Estimated by a model fitted to DFT

* gallium(III) nitride (GaN), Be atom occupying a Ga lattice site neighboring interstitial H: ML-estimated HSE06 binding energy of the complex (neutral pair from neutral constituents, isolated defects minus complex) 4.43 eV
* β-trisilicon tetranitride, vacancy-mediated Se diffusion on the N sublattice, q=+2: ML-estimated HSE06 migration barrier 5.06 eV
* elemental silicon (Si), P on a lattice site neighboring interstitial Cu: ML-predicted HSE06 binding energy of the complex (P_Si^{+} + Cu_i^{0} + e⁻ ⇌ (P_Si–Cu_i)^{0}, isolated defects minus complex) 0.45 eV
* zircon-type ZrSiO4, F atom occupying an O lattice site neighboring an Y atom occupying a Si lattice site: ML-HSE06 binding energy of the complex (F_O^{-} + Y_Si^{-} ⇌ (F_O–Y_Si)^{2-}, isolated defects minus complex) 0.46 eV
* bixbyite indium sesquioxide in Ia-3, no. 206, Ca atom occupying an In lattice site neighboring a Zn atom occupying an In lattice site: surrogate HSE06 binding energy of the complex (neutral pair from neutral constituents, isolated defects minus complex) 1.09 eV
* beta-carborundum, As atom occupying a C lattice site neighboring a C vacancy: ML-HSE06 binding energy of the complex (EF at midgap, isolated defects minus complex) -0.25 eV
* monoclinic ordered Hf0.5Zr0.5O2 in Pc, no. 7, Fe atom occupying a Zr lattice site neighboring interstitial Li, compositionally ordered alloy: ML-estimated HSE06 binding energy of the complex (Fe_Zr^{2-} + Li_i^{-} ⇌ (Fe_Zr–Li_i)^{3-}, isolated defects minus complex) 0.94 eV
* zinc blende Si0.5Ge0.5, Ge vacancy neighboring interstitial C, compositionally ordered alloy: ML-estimated HSE06 binding energy of the complex (V_Ge^{-} + C_i^{0} ⇌ (V_Ge–C_i)^{-}, isolated defects minus complex) 3.08 eV
* ceria (CeO2) in Fm-3m, Lu on Ce's site next to P on O's site: surrogate HSE06 (remark: shallow levels aren't counted) transition level (0/2+) above Ev 2.14 eV
* monoclinic HfO2 in P21/c, Be on Hf's site next to Ca on Hf's site: ML-estimated HSE06 binding energy of the complex (Be_Hf^{0} + Ca_Hf^{0} ⇌ (Be_Hf–Ca_Hf)^{0}, isolated defects minus complex) 1.64 eV
* hexagonal boron nitride, K atom occupying a B lattice site neighboring interstitial Fe: surrogate HSE06 binding energy of the complex (EF at the CBM, isolated defects minus complex) 1.61 eV
* cadmium(II) telluride (CdTe), Zr diffusing interstitially, q=+4: ML-predicted HSE06 migration barrier 1.49 eV
* rock salt tantalum monocarbide, vacancy-mediated Al diffusion on the C sublattice: ML-r2SCAN migration barrier 4.19 eV
* 2H-molybdenum(IV) sulfide, Ag atom occupying a Mo lattice site neighboring a Re atom occupying a Mo lattice site: surrogate HSE06 (remark: shallow levels aren't counted) acceptor level (-/0) above Ev 0.46 eV
* aluminium nitride (AlN), Re atom occupying an Al lattice site neighboring a Zr atom occupying an Al lattice site: surrogate HSE06 (remark: shallow levels aren't counted) donor level (0/+) above Ev 3.83 eV
* monoclinic ZrO2 in P21/c, As on O's site next to Ta on Zr's site: ML-predicted HSE06 (remark: shallow levels aren't counted) transition level (6+/8+) above Ev 0.74 eV